# Machine-learning estimates

With ML-r2SCAN+rVV10, we obtain for amorphous S₂₂Sb₂₅Te₅₃ (remark: a learned potential made the glass) a formation energy of -0.02 eV per atom.
With ML-r2SCAN+rVV10, we obtain for amorphous Hf₀.₇₄Al₀.₁₉Zr₀.₀₇O₁.₉₀₅ (remark: a learned potential made the glass) a density ρ of 8.31 g cm⁻³.